Surrogate-model predictions

According to ML-predicted r2SCAN+rVV10, I4/mmm La2BiO2(101) on a Pnnm CuSe2(010) substrate has an ideal work of separation (W_sep) of 1.47 J/m^2.

According to ML-predicted r2SCAN+rVV10, Pm-3m TbZn(110) on Cmcm TiSi2(021) has an ideal work of separation (W_sep) of 2.76 J/m^2.

At the ML-predicted r2SCAN+rVV10 level, Pm-3m KZnF3(110) on a Fddd Sc2Te3(001) substrate shows an ideal work of separation (W_sep) of 0.98 J/m^2.

According to ML-predicted r2SCAN+rVV10, P6_3/mmc Ti3Al(10-10) on a P6_3/mmc MoS2(0001) substrate (remark: this method failed a lab check: work of separation) has an ideal work of separation (W_sep) of 1.95 J/m^2.

At the ML-predicted r2SCAN+rVV10 level, Pm-3m LuMg(100) on a P4/nmm Ba2OTe(001) substrate (remark: this method failed a lab check: work of separation) shows an ideal work of separation (W_sep) of 0.58 J/m^2.

According to ML-predicted r2SCAN+rVV10, Pm-3m SrTl(100) on an I-4 ZnGa2Te4(100) substrate (remark: this method failed a lab check: work of separation) has an ideal work of separation (W_sep) of 1.35 J/m^2.

At the ML-predicted r2SCAN+rVV10 level, Pm-3m MgAu(110) on Fm-3m Au(111) shows an ideal work of separation (W_sep) of 2.2 J/m^2.

At the ML-predicted r2SCAN+rVV10 level, R-3c AlF3(0001) on P63/mmc BN(0001) shows an ideal work of separation (W_sep) of 0.15 J/m^2.

At the ML-predicted r2SCAN+rVV10 level, Fm-3m Ac(110) on an I4_1/amd Sn(110) substrate shows an ideal work of separation (W_sep) of 2.2 J/m^2.

According to ML-predicted r2SCAN+rVV10, Pnma NdGaO3(001) on an I4/m Ga2Te5(101) substrate has an ideal work of separation (W_sep) of 0.97 J/m^2.

According to ML-predicted r2SCAN+rVV10, Fm-3m Rh(100) on Pm-3m Rb3AuO(110) (remark: this method failed a lab check: work of separation) has an ideal work of separation (W_sep) of 0.6 J/m^2.

At the ML-predicted r2SCAN+rVV10 level, P63/mmc PtSn(10-10) on P-4m2 AlInP2(001) [zincblende (100)] (remark: this method failed a lab check: work of separation) shows an ideal work of separation (W_sep) of 1.52 J/m^2.